ML estimates for materials that may not exist (not simulated directly).

With ML-r2SCAN+U, we obtain for RhInCrO6 (P4_2nm, tetragonal) a stiffness coefficient c11 of 249 GPa. With ML-r²SCAN, we obtain for Ru3Mo4U2C6 (I4/mmm, tetragonal) a stiffness coefficient c11 of 447 GPa. Calculations on Cs4Ga3Cu2Po4Te4Au (I222) with ML-r2SCAN+rVV10 yield a stiffness coefficient c11 of 48 GPa. Calculations on BaPd3Si5 (C2) with ML-r²SCAN yield a stiffness coefficient c11 of 167 GPa.